Estimates for ideal, clean interfaces

compound & method & remark & work of separation [J/m²] \\
\hline
P63/mcm Sc5Ge3(0001) on P63mc CdS(10-10) & ML-estimated r2SCAN+rVV10 & this method failed a lab check: work of separation & 1.88 \\
F$\bar{4}$3m LiAlGe(110) on Ama2 Sr$_{2}$SnS$_{4}$(100) & ML-estimated r2SCAN+rVV10 & - & 0.66 \\